Surrogate-model predictions

| crystal | theory | remark | work of separation [J m⁻²] |
|---|---|---|---|
| Pm3̄m RuAl(110) grown on P2/c InNbO₄(110) | estimated r²SCAN+rVV10 | this method failed a lab check: work of separation | 1.9 |
| Cmcm Sr₃Sn₂O₇(100) grown on Fd3̄m ZnGa₂O₄(100) | estimated r²SCAN+rVV10 | - | 1.7 |
| P2₁/m ZrTe₃(001) grown on Cmcm CaAg(001) | estimated r²SCAN+rVV10 | - | 1.3 |
| Fm3̄m Cu(110) grown on I4/mmm In(110) | estimated r²SCAN+rVV10 | - | 2.2 |
| Fm3̄m Th(111) grown on I4/mmm La₂BiO₂(103) | estimated r²SCAN+rVV10 | - | 1.6 |
| Cr(110) on Mo-ended Mo3Si(001) (A15 structure) | estimated r²SCAN+rVV10 | this method has passed no lab check, and failed one on pairs that react | 4 |
| P3̄m1 ZrS₂(0001) grown on R3̄m Bi₂Te₃(0001) | estimated r²SCAN+rVV10 | - | 0.2 |
| Pb(001) bonded to B₂O₃(011̄1) | estimated r²SCAN+rVV10 | this method failed a lab check: a work of adhesion's change between two substrates | 0.3 |
| NiAl(110) on Ta-ended TaN(10−11) (tungsten carbide structure) | estimated r²SCAN+rVV10 | this method has passed no lab check, and failed one on pairs that react | 3.7 |
| Pm3̄n V₃Si(110) grown on Pm3̄m TmIn₃(100) | estimated r²SCAN+rVV10 | - | 3.3 |
| Fm3̄m Pd(110) grown on F4̄3m LiZnN(110) | estimated r²SCAN+rVV10 | this method failed a lab check: work of separation | 2.5 |
| Pm-3m K3AuO(110) on Pm-3m RbGeI3(110) | estimated r²SCAN+rVV10 | - | 0.2 |
| Fm3̄m PtIn₂(110) grown on I4̄2m V₃S(100) | estimated r²SCAN+rVV10 | - | 2.4 |
| P4/nmm SrHCl(001) grown on I4₁/amd HfSiO₄(110) | estimated r²SCAN+rVV10 | - | 0.3 |
| Pnma PtSi(011) grown on P6/mmm LaGa₂(0001) | estimated r²SCAN+rVV10 | - | 2.7 |
| Pm3̄m NbO(100) grown on P4₂/mnm V₈N(100) | estimated r²SCAN+rVV10 | - | 4.8 |